compound	symmetry	method	result
Sc2ZrGe5Se	Pmmn	ML-r²SCAN	plasma frequency ωp 3.8 eV
Y3P	P6_3/mmc	ML-r²SCAN	plasma frequency ωp 2.0 eV
V10ZnCr2Mo6Rh3	P2/m	ML-r²SCAN	plasma frequency ωp 3.2 eV
RuCuBe2	Fm-3m	an ML model of the bands' velocities (r2SCAN, with PBEsol's spin-orbit correction)	r2SCAN plasma frequency 6.6 eV
Mn4Co3Pt	Pmmm	ML-r²SCAN	plasma frequency ωp 3.9 eV
Y6As2SbSe3	P4/nmm	ML-r²SCAN	plasma frequency ωp 4.1 eV
Ca2RhB10	Pbam	ML-r²SCAN	plasma frequency ωp 2.4 eV
BaMoRuGe2	I-4m2	ML-r²SCAN	plasma frequency ωp 2.8 eV
Ti19Zn2Fe6Co6	Pmmm	ML-r²SCAN	plasma frequency ωp 2.4 eV
Zr2Ge3Si	C2221	ML-r²SCAN	plasma frequency ωp 4.9 eV
LaPd4Ag	F-43m	ML-r²SCAN	plasma frequency ωp 3.7 eV
Yb2GeTe4	P2_1/m	ML-r2SCAN+rVV10	plasma frequency ωp 1.0 eV
La2MgCa3	Cm	ML-r²SCAN	plasma frequency ωp 1.6 eV
TiRhAl	P-62m	ML-r²SCAN	plasma frequency ωp 1.9 eV
HfVZn2	Pmn2_1	ML-r²SCAN	plasma frequency ωp 2.3 eV
Al14SnBi5BAs3	Amm2	ML-r²SCAN	plasma frequency ωp 3.1 eV
Ni3PtN	P-1	ML-r²SCAN	plasma frequency ωp 3.0 eV
Ta3ZnRh2	Cmmm	ML-r²SCAN	plasma frequency ωp 5.2 eV
Y3BaGa3Ge2	P-62m	ML-r²SCAN	plasma frequency ωp 2.6 eV
La7YV3CuW4	Pmmm	ML-r²SCAN	plasma frequency ωp 2.3 eV
Ni44Mo2W9CN12	P2/m	ML-r²SCAN	plasma frequency ωp 1.9 eV
ZnCu18NiAg2Pd2	C2	ML-r²SCAN	plasma frequency ωp 6.1 eV
CoGaAl	R3m	ML-r²SCAN	plasma frequency ωp 4.3 eV
TiFeMn	Pnma	ML-r²SCAN	r2SCAN plasma frequency 2.8 eV
HfTiNb3	Cmcm	ML-r²SCAN	plasma frequency ωp 4.6 eV
CaNi5In7	Imm2	ML-r²SCAN	plasma frequency ωp 3.3 eV
Cr8As	P-62m	ML-r²SCAN	plasma frequency ωp 2.1 eV
Zr2Al5Zn3Ir2Pt4	Pm	ML-r²SCAN	plasma frequency ωp 3.7 eV
BaSrCaAg	P4mm	ML-r²SCAN	plasma frequency ωp 2.9 eV
Ba9Cu3Ni6Ag	Im-3	ML-r²SCAN	plasma frequency ωp 1.8 eV
In2Pd6GeB	R-3m	ML-r²SCAN	plasma frequency ωp 4.3 eV
La3YBi4	Cmmm	ML-r2SCAN+rVV10	plasma frequency ωp 1.2 eV